All values below are estimates from a machine-learned model of what the named method would give, not calculations or measurements. Some random noise has been added.

Note that the estimated HSE06 hybrid DFT binding energy (positive if they attract) (between neutral defects) for interstitial Nb next to interstitial vanadium in cubic Y2O3 (Ia-3) is 1.3 eV.
Entry for Bi on O's site next to Si on O's site in alpha-quartz GeO2 (P3121): estimated HSE06 hybrid DFT binding energy E$_{b}$ (neutral defects, isolated defects minus complex) = 0.62 eV.
Our estimated HSE06 hybrid DFT estimate of the binding energy (energy released when two neutral defects form a neutral pair) for a single Li atom replacing W and one Zn atom adsorbed on the sheet on neighbouring sites in 1L WSe2 is 2.22 eV.
Evaluating the E_bind (neutral pair from neutral constituents, isolated defects minus complex) for interstitial vanadium neighboring substitutional F on the N site in h-boron nitride with estimated HSE06 hybrid DFT gives about 3.3 eV.
The table lists the estimated HSE06 hybrid DFT binding energy E_b (neutral defects, positive means attraction) for the H-Cu pair (H_i–Cu_Ga) in zinc-blende GaAs (F-43m, #216) as 2.07 eV.
System: the Bi–Se complex (BiO–SeO) in α-quartz GeO2; functional: estimated HSE06 hybrid DFT; pairing energy for neutral pair from neutral constituents (> 0 is attractive): -0.1 eV.
Turning to a complex of a vacant Hf site and Zr-site Li in ordered Hf0.5Zr0.5O2 (Pc, No. 7, an ordered alloy), the estimated HSE06 hybrid DFT binding energy (positive if they attract) (between neutral defects) amounts to 0.6 eV.
What does estimated HSE06 hybrid DFT give for the binding energy (positive if they attract) (between neutral defects) of the W-Pd pair (W_{Hf}–Pd_{i}) in Hf1 O4 Zr1 (Pc, an ordered alloy)? 4.7 eV.
Estimated HSE06 hybrid DFT binding energy E_b (positive means attraction) for neutral defects for a complex of a substitutional As impurity at the B site and interstitial Mo in zinc-blende boron nitride: about 1.4 eV.
Evaluating the binding energy (neutral pair relative to its separate neutral parts, positive if bound) for the first-neighbour pair formed by an adsorbed Mo atom and the Pd_W substitutional defect in 1L WS2 with estimated HSE06 hybrid DFT gives 5.0 eV.
When an Ag–Au defect pair (Ag_i–Au_In) in CuAu-type In0.5Ga0.5As (chemically ordered alloy) is treated with estimated HSE06 hybrid DFT, the Eb for neutral pair from neutral constituents (energy cost of separating the pair) is 0.6 eV.
If estimated HSE06 hybrid DFT is used for a missing Sn atom neighboring a Br-on-O substitution in rutile SnO2 (P42/mnm, no. 136), the resulting binding energy (positive if they attract) (between neutral defects) is 6.74 eV.
Estimated HSE06 hybrid DFT | a F–Al defect pair (F_i–Al_B) in h-BN (P63/mmc, #194) | association energy (neutral defects, positive = bound) | about 2.3 eV
The value we adopt for the estimated HSE06 hybrid DFT binding energy (positive if they attract) (between neutral defects) of Zr in an interstitial position next to Ru in an interstitial position in ZB InP is 1.80 eV.
The short answer is that the estimated HSE06 hybrid DFT binding energy Eb for neutral defects (energy released on pairing) for the O-Mn pair (O_As–Mn_i) in zinc-blende boron arsenide is 2.0 eV.
For the binding energy Eb (neutral pair from neutral constituents, positive if bound) for the Sc_i-Ta_i complex in HfZrO4 (No. 7, ordered alloy phase), the estimated HSE06 hybrid DFT value is -0.24 eV.
Evaluating the binding energy (positive if they attract) (between neutral defects) for Sb_B-Sc_B in boron nitride (BN) (F-43m, cubic) with estimated HSE06 hybrid DFT gives 0.6 eV.
For the E<sub>bind</sub> (energy cost of separating the pair) for neutral defects of the complex formed by a N vacancy defect and a Ti interstitial defect in zinc blende boron nitride, estimated HSE06 hybrid DFT yields 7.4 eV.
